A dilute W solute in Ti (P63/mmc) was studied in ML-r2SCAN meta-GGA, where its E_sol relative to the pure solute element equals 0.75 eV. Within ML-r2SCAN meta-GGA, amorphous Ta67W17Si16 oxynitride with 65% N (remark: a learned potential made the glass) is found to have a static dielectric constant of 21.7. The (11-20) surface of CaPt2As (P6222) was studied in ML-r2SCAN meta-GGA, where its surface energy per unit area equals 1.01 J/m^2. Within ML-r2SCAN meta-GGA, C5H18B9N(010) surface (P-1) is found to have an ionization potential (IP) of 6.35 eV. Within ML-r2SCAN+rVV10 with HSE06 band edges, the cubic MgAl2O4 (110)/cubic CoCr2O4 (110) heterojunction is found to have a hole barrier from MgAl2O4 into CoCr2O4 of -1.97 eV. glassy Ga–Sb–Te–Se (17 at.% Ga, 5 at.% Sb, 69 at.% Te and 9 at.% Se) was studied in an ML model of a learned potential, where its mass density ρm equals 5.50 g cm⁻³. Cu2 N1 Sr6 (P2_1/c) was studied in ML-r2SCAN meta-GGA, where its estimated band gap Eg equals 0.00 eV. Mg3CuMo8O28 (P-1) was studied in ML-r2SCAN meta-GGA (remark: without LO-TO splitting), where its highest phonon wavenumber at q = 0 (without LO–TO splitting) equals 1012 1/cm.